Estimated by a model fitted to DFT

| Compound | Method | Remark | Work of separation W_sep [J m-2] |
|---|---|---|---|
| Pm-3n V3Ge(100) on R-3m NaTmS2(0001) | ML-r2SCAN+rVV10 | this method failed a lab check: work of separation | 1.13 |
| Pnma trinickel boride (001) on Pm-3m thallium chloride (110) | ML-r2SCAN+rVV10 | this method failed a lab check: work of separation | 1.32 |